Output of a DFT surrogate (not first-principles results)

* Y2SiO5 in C2/c, No. 15, N-for-O substitution (NO): ML-r2SCAN with HSE06 band edges (remark: further charges may be stable) transition level below conduction band (0/-1) 3.93 eV
* ordered Ge0.3125Si0.6875 in P1, No. 1, Ga-for-Ge substitution (GaGe): ML-HSE06 (remark: further charges may be stable) transition level below conduction band (0/-1) 1.01 eV
* Cu2Al2TeSe3 in C2, No. 5, Ti-for-Al substitution (TiAl): ML-HSE06 (remark: further charges may be stable) transition level below conduction band (0/-1) 0.44 eV
* AlF3 in Cmcm, No. 63, H in an interstitial position (H_i): ML-r2SCAN with HSE06 band edges (remark: further charges may be stable) transition level below conduction band (0/-1) 3.01 eV
* ZnClGeP in I212121, No. 24, P vacancy (VP): ML-DD-RSH-CAM (remark: further charges may be stable) transition level below conduction band (0/-1) 1.11 eV
* ZnAlAsS in R3m, Be on As's site: ML-DD-RSH-CAM (remark: further charges may be stable) transition level below conduction band (0/-1) 1.82 eV
* Hf9Ga3BiO18 in C2/m, No. 12, O antisite on the Bi site (OBi): ML-r2SCAN with HSE06 band edges (remark: further charges may be stable) transition level below conduction band (0/-1) 0.95 eV
* LiTaS3 in Cmcm, No. 63, Li vacancy (VLi): ML-r2SCAN with HSE06 band edges (remark: further charges may be stable) transition level below conduction band (0/-1) 0.75 eV
* ZnTiO3 in R3c, Al on Zn's site: ML-r2SCAN with HSE06 band edges (remark: further charges may be stable) transition level below conduction band (0/-1) 0.37 eV
* CaMnSiS4 in Pmn21, Si on Ca's site: ML-HSE06 (remark: further charges may be stable) transition level below conduction band (0/-1) 0.86 eV
* SiC in P63mc, No. 186, Ga-for-Si substitution (GaSi): ML-HSE06 (remark: further charges may be stable) transition level below conduction band (0/-1) 2.77 eV
* HfO2 in Pbca, No. 61, Ir-for-Hf substitution (IrHf): ML-HSE06 (remark: further charges may be stable) transition level below conduction band (0/-1) 3.59 eV
* C8H10K2N2Zn in C2/c, Fe on K's site: ML-r2SCAN with HSE06 band edges (remark: further charges may be stable) transition level below conduction band (0/-1) 1.14 eV
* SbSe2 in P21/c, No. 14, I-for-Se substitution (ISe): ML-r2SCAN+rVV10 with HSE06 band edges (remark: further charges may be stable) transition level below conduction band (0/-1) 0.23 eV
* grossular (Ca3Al2Si3O12), N-for-O substitution (NO): ML-DD-RSH-CAM (remark: further charges may be stable) transition level below conduction band (0/-1) 4.47 eV
* AgGaTe2 in I-42d, Ga on Te's site: ML-r2SCAN+rVV10 with HSE06 band edges (remark: further charges may be stable) transition level below conduction band (0/-1) 0.70 eV
* BaAl2O(BO3)2 in R32, No. 155, Ti-for-Al substitution (TiAl): ML-r2SCAN with HSE06 band edges (remark: further charges may be stable) transition level below conduction band (0/-1) 0.32 eV
* ZnBeSe2 in I-42d, No. 122, P-for-Se substitution (PSe): ML-HSE06 (remark: further charges may be stable) transition level below conduction band (0/-1) 2.86 eV
* ordered Ga0.5Al0.5N in I-42d, No. 122, Fe-for-Ga substitution (FeGa): ML-HSE06 (remark: further charges may be stable) transition level below conduction band (0/-1) 1.02 eV
* SnO2 in P42/mnm, No. 136, In-for-Sn substitution (InSn): ML-HSE06 (remark: further charges may be stable) transition level below conduction band (0/-1) 2.10 eV
* AlPO4 in P-43n, interstitial Al: ML-HSE06 (remark: further charges may be stable) transition level below conduction band (0/-1) 1.48 eV
* Sr3AlO4F in I4/mcm, No. 140, Ag-for-O substitution (AgO): ML-r2SCAN with HSE06 band edges (remark: further charges may be stable) transition level below conduction band (0/-1) 2.33 eV
* ordered Ga0.5Al0.5As in R3m, No. 160, Mn-for-Ga substitution (MnGa): ML-r2SCAN with HSE06 band edges (remark: further charges may be stable) transition level below conduction band (0/-1) 1.43 eV
* YF3 in Pnma, No. 62, Mg-for-Y substitution (MgY): ML-r2SCAN with HSE06 band edges (remark: further charges may be stable) transition level below conduction band (0/-1) 6.90 eV